At the ML-DFT-r2SCAN level, amorphous Ge65Sb2Se20Te13 (remark: a learned potential made the glass) shows a static dielectric constant ε0 of 24.7.
At the ML-r²SCAN+rVV10 level, the (010) surface of CsYCdTe3 (Cmcm) (from the bulk band edges) shows an ionization potential (IP) of 2.89 eV.